Estimates for ideal, clean interfaces

Compound & Functional & Remark & W_sep [J m-2] \\
\hline
Bi(011̄2) (R3̄m) with a Fe₂B(211) (I4/mcm) overlayer & estimated r2SCAN+rVV10 & - & 2.01 \\
P63mc MoN(11-20) on P63/mmc CuS(0001) & estimated r2SCAN+rVV10 & - & 2.44 \\
LiCl(100) (Fm3̄m) with a PaIr₃(100) (Pm3̄m) overlayer & estimated r2SCAN+rVV10 & this method failed a lab check: work of separation & 0.65 \\
Mo(110) (Im3̄m) with a TiH₂(112) (I4/mmm) overlayer & estimated r2SCAN+rVV10 & - & 3.34 \\
Ir(111) in contact with CaO(110) (rock salt type) & estimated r2SCAN+rVV10 & this method failed a lab check: a work of adhesion's change between two substrates & 1.67 \\
TbTe(100) (Fm3̄m) with a Cu₃Sn(001) (Pmmn) overlayer & estimated r2SCAN+rVV10 & - & 1.1 \\
Ti(101̄0) (P6₃/mmc) with a V₃B₄(112) (Immm) overlayer & estimated r2SCAN+rVV10 & - & 4.89 \\
SrZnF₄(001) (I4₁/a) with a BiOBr(001) (P4/nmm) overlayer & estimated r2SCAN+rVV10 & - & 0.46 \\